Surrogate-model predictions

Task: estimate the ML-estimated r²SCAN+rVV10 result for antiperovskite Ti3InN(100) on a cubic KBr(100) substrate (remark: this method failed a lab check: work of separation).
Answer: work of separation 0.32 J/m²

Q: What does ML-estimated r²SCAN+rVV10 give for P-3m1 TiSe2(0001) on Im-3m W(100)?
A: The work of separation is 2.43 J/m².

Q: What does ML-estimated r²SCAN+rVV10 give for VB(111) (CrB structure) covered by Ta(110) (remark: this method has passed no lab check, and failed one on pairs that react)?
A: The work of separation is 5.08 J/m².

Q: What does ML-estimated r²SCAN+rVV10 give for orthorhombic Ti6Ge5(011) on a hexagonal Hf5Ge3(10-11) substrate?
A: The work of separation is 3.43 J/m².

Q: What does ML-estimated r²SCAN+rVV10 give for hexagonal NbB2(0001) on a fcc Cu(111) substrate?
A: The work of separation is 4.25 J/m².

Task: estimate the ML-estimated r²SCAN+rVV10 result for orthorhombic ThS2(100) on a cubic ZnSe2(100) substrate.
Answer: work of separation 0.53 J/m²

Q: What does ML-estimated r²SCAN+rVV10 give for hexagonal C(0001) on a rhombohedral Bi4Se3(0001) substrate?
A: The work of separation is 0.32 J/m².

Task: estimate the ML-estimated r²SCAN+rVV10 result for P4/mmm CoPt(001) on Pm-3m TiRe(110).
Answer: work of separation 5.18 J/m²